Estimated by a model fitted to DFT

At the ML-estimated r2SCAN+rVV10 level, α2-Ti3Al(0001) on top of fcc Al(110) shows an interfacial work of separation of 3.14 J/m².